| Crystal | Symmetry | Theory | Cohesive energy of the solid [eV/atom] |
|---|---|---|---|
| Rh₂Ba₃Sb₂ | Pbcm | ML-DFT (r2SCAN) | 4.06 |
| MgGeH20C13O5 | Cm | ML-DFT (r2SCAN) | 4.49 |
| Nb₂Se₃ | P6̄2c | ML-r2SCAN+rVV10 | 5.38 |
| Nb4ZnFe7Si7Ru19 | R-3m | ML-DFT (r2SCAN) | 6.01 |
| S₁₆H₃₈Cl₂CuN₆O₈ | P1̄ | ML-r2SCAN+rVV10 | 3.30 |
| Ge₁₁ZnTe₄O₂₄ | P2₁/c | ML-r2SCAN+rVV10 | 4.63 |
| full-Heusler Ga₂IrLi | - | ML-r2SCAN+rVV10 | 4.35 |
| AgAsO₃ | R3m | ML-r2SCAN+rVV10 | 3.84 |
| AlFe₄Ti₃ | P4/mmm | ML-DFT (r2SCAN) | 4.81 |
| ScTlSe₂ | R3̄m | ML-r2SCAN+rVV10 | 4.47 |
| GdOCl | P4/nmm | ML-r2SCAN+rVV10 | 6.32 |
| Sr3Ca2Ge | Cmmm | ML-DFT (r2SCAN) | 2.44 |
| Al₄Ba₄Sb₃AsTe₄ | Pm | ML-r2SCAN+rVV10 | 3.97 |
| Ti₃Mg₃K₂O₁₀ | C2/c | ML-DFT (r2SCAN) | 5.74 |
| Li4InGaSe5 | P2/m | ML-DFT (r2SCAN) | 3.32 |
| Mg₂MnTi₆ | P6̄2m | ML-DFT (r2SCAN) | 3.77 |
| BaGe₃F₁₂ | R3̄c | ML-DFT (r2SCAN) | 4.37 |
| Ga₈Y₈TiSb₇ | P4mm | ML-r2SCAN+rVV10 | 4.34 |
| ZnTl₂SiTe₄ | I4̄2m | ML-r2SCAN+rVV10 | 2.96 |
| TmNiSn | Pnma | ML-DFT (r2SCAN) | 4.76 |
| Rh₃ZrAl₄ | P4/mmm | ML-DFT (r2SCAN) | 5.45 |
| WMoRb₈S₁₀ | Cm | ML-DFT (r2SCAN) | 3.59 |
| OsSi₈Ge₇As₁₂Sc₄ | P1 | ML-DFT (r2SCAN) | 4.19 |
| Ni₅Nb₅CaLi₃ | Imm2 | ML-DFT (r2SCAN) | 4.49 |